These calculated values have been blurred a little, so none is exact

{"formula": "cubic diamond (C)", "case": "N_C-P_C pair", "xc": "approximate HSE06", "position of the +2/+1 level above the VBM [eV]": 2.28}
{"formula": "In0.5Ga0.5As, with In and Ga in alternate (001) planes (the real alloy is mostly random)", "case": "silicon substituting for indium paired with a V_As vacancy", "xc": "approximate HSE06", "remark": "the host may rearrange around Si_In–v_As(0)", "+2/0 level relative to the VBM [eV]": 0.53}
{"formula": "SiGe, ordered as zinc blende (the real alloy is random)", "case": "vacancy of Ge next to a vacancy of Si", "xc": "approximate HSE06", "remark": "v_Ge–v_Si(0) can rearrange into a lower defect; v_Ge–v_Si can rearrange into a lower defect", "transition level above valence band (0/-1) [eV]": 0.32}
{"formula": "cubic Y2O3", "sg": "Ia-3", "case": "vacancy on the Y sublattice and a vacancy on the O sublattice side by side", "xc": "approximate HSE06", "remark": "the host may rearrange around v_O–v_Y(+2)", "thermodynamic charge transition level (+2/-1) from the valence band [eV]": 1.32}
{"formula": "bulk hexagonal BN", "case": "C replacing a B atom paired with a V_N vacancy", "xc": "approximate HSE06", "remark": "C_B–v_N can rearrange into a lower defect", "+1/0 charge-state transition energy above the VBM [eV]": 2.37}
{"formula": "monoclinic HfO2", "sg": "P21/c", "case": "S occupying one O site paired with a single Y atom replacing Hf at nearest-neighbour distance", "xc": "approximate HSE06", "remark": "a level of S_O–Y_Hf may be missing", "ε(+3/+1) above the valence band maximum [eV]": 1.36}
{"formula": "beta-Ga2O3", "sg": "C2/m", "case": "C_O-Zn_Ga pair", "xc": "approximate HSE06", "thermodynamic charge transition level (0/-1) from the valence band [eV]": 2.61}
{"formula": "sapphire (Al2O3)", "case": "nearest-neighbor pair of Mg in place of one Al atom and a C_Al substitution", "xc": "approximate HSE06", "thermodynamic +1/0 level above the valence band [eV]": 2.02}
{"formula": "wurtzite AlN", "case": "S occupying one N site directly beside the V_N defect", "xc": "approximate HSE06", "energy of the +1/0 transition above the valence band top [eV]": 3.97}
{"formula": "zircon (ZrSiO4)", "case": "nearest-neighbor pair of substitutional La on the Zr sublattice and Al in place of one Si atom", "xc": "approximate HSE06", "transition level for -1/-2 relative to the VBM [eV]": 1.37}
{"formula": "zinc-blende BAs", "case": "V_B vacancy beside beryllium at a boron site", "xc": "approximate HSE06", "-2/-3 level relative to the VBM [eV]": 1.94}
{"formula": "wurtzite ZnO", "case": "Sn substituting for Zn next to Li occupying one Zn site", "xc": "approximate HSE06", "remark": "at or just beyond a band edge in HSE06", "(+1/0) level measured from the valence band maximum [eV]": 2.91}
{"formula": "bixbyite In2O3", "case": "Ga_In substitutional defect immediately neighbouring one Al atom in place of a host In atom", "xc": "approximate HSE06", "transition level for +1/0 relative to the VBM [eV]": 1.02}
{"formula": "silicon", "case": "Zn-on-Si substitution immediately neighbouring substitutional P on the Si site", "xc": "approximate HSE06", "ε(0/-1) above the valence band maximum [eV]": 0.63}
{"formula": "alpha-quartz SiO2", "case": "one Li atom in an interstitial position directly beside a single Al atom replacing Si", "xc": "approximate HSE06", "thermodynamic charge transition level (+1/0) from the valence band [eV]": 0.93}
{"formula": "InGaZnO4", "sg": "P2/m", "case": "first-neighbour pair formed by a single Zn atom replacing Ga and Hf substituting for In, an ordered alloy", "xc": "approximate HSE06", "thermodynamic +1/0 level above the valence band [eV]": 0.36}
{"formula": "Hf0.5Zr0.5O2 in hafnia's polar orthorhombic form, with Hf and Zr in alternate (001) planes", "case": "substitutional La on the Zr sublattice paired with an O vacancy", "xc": "approximate HSE06", "ε(-1/-3) above the valence band maximum [eV]": 5.23}
{"formula": "cubic AlAs", "case": "As vacancy", "xc": "approximate HSE06", "ε(+1/-1) referenced to the valence band edge [eV]": 1.27}
{"formula": "bixbyite Sc2O3", "case": "fluorine in place of one oxygen atom next to a vacancy on the oxygen site", "xc": "approximate HSE06", "0/-1 charge-state transition energy above the VBM [eV]": 5.53}
{"formula": "monoclinic ZrO2", "case": "vacancy left by a missing O atom as a nearest neighbour of one Ta atom in place of a host Zr atom", "xc": "approximate HSE06", "transition level above valence band (+2/+1) [eV]": 3.85}
{"formula": "beta-Si3N4", "sg": "P63/m", "case": "one Mg atom in place of a host Si atom paired with Mg occupying one Si site at nearest-neighbour distance", "xc": "approximate HSE06", "-2/-3 ionization level above the VBM [eV]": 2.19}
{"formula": "periclase (MgO)", "case": "lithium substituting for magnesium next to a lithium atom occupying a magnesium site", "xc": "approximate HSE06", "thermodynamic -1/-2 level above the valence band [eV]": 1.18}
{"formula": "zinc-blende CdTe", "case": "V_Te vacancy paired with a H_i interstitial", "xc": "approximate HSE06", "+1/-1 level, VBM-referenced [eV]": 0.93}
{"formula": "hafnon (HfSiO4)", "case": "P on Si's site next to a vacancy of Si", "xc": "approximate HSE06", "remark": "P_Si–v_Si(+1) can rearrange into a lower defect; P_Si–v_Si can rearrange into a lower defect", "location of ε(+1/0) above the valence band edge [eV]": 2.05}